crystal	symmetry	theory	Tr(κL)/3 of the isotopically pure material at room temperature (BTE, r2SCAN functional) [W m-1 K-1]
triclinic ZnGa2S4 (zinc thiogallate)	P-1, no. 2	ML-r2SCAN	11.5